* Mg4Sb2O9 (P-3c1): ML-HSE estimated bandgap 4.79 eV
* a-Ti0.7Ta0.3O1.56N0.39 in contact with 4H-SiC: ML-r²SCAN with hybrid band edges (remark: a learned potential made the glass; this method failed a lab check) E_c(insulator) - E_c(semiconductor) -0.61 eV
* Sr0.5Pb0.5Sn0.5Ti0.5O3/La0.5Y0.5LuO3 on SrTiO3(001): an ML model of a dielectric-dependent hybrid+SOC (remark: this method failed a lab check) E_v(first layer) - E_v(second layer) 0.18 eV
* Hf6PtC4 (C2/m): ML-r²SCAN G 116 GPa
* ZnAl2GeAs4 (I-42m): ML-HSE estimated bandgap 1.58 eV
* MnZnCaN2 (R3c): ML-r²SCAN estimated bandgap 0.70 eV
* (010) MgSr3O4 surface (Imm2): ML-r²SCAN specific surface energy 0.66 J/m^2
* (001) Al2CuO4 surface (Imma), from the bulk band edges: ML-r²SCAN valence band maximum below the vacuum level 7.65 eV
* NbB/O-terminated diamond(110) Schottky contact: ML-r²SCAN with HSE06 band edges (remark: this method failed a lab check) Φ_Bn 3.19 eV
* Y3CuTe5 (Cmc21), Sr on Cu's site, in the growth that favours it most: ML-r²SCAN+rVV10 with HSE06 band edges (remark: further charges may be stable) defect formation energy with E_F halfway between the VBM and CBM 2.19 eV
* AlFe3Ta2Sb (R3m), temperature: 300 K: ML-r²SCAN+rVV10 phonon thermal conductivity of the isotopically pure crystal 16.7 W/(m K)
* a-(SnO2)0.75(SiO2)0.25: ML-r²SCAN with HSE06's shift (remark: a learned potential made the glass; this method failed a lab check) estimated E_Tauc 2.76 eV
* Hf3Ir2CuInSb2 (Imm2), (010) surface: ML-GGA-PBEsol valence band maximum below the vacuum level 4.06 eV
* AuAsO4 (C2/c), C substitutional on As (CAs): ML-DD-RSH-CAM (remark: further charges may be stable) (0/1-) CTL above the VBM 2.88 eV
* Pd3Ag (I-42d): ML-r²SCAN estimated bandgap 0.00 eV
* RhLa6P2S3 (C2/m): ML-r²SCAN+rVV10 E_form -1.97 eV/atom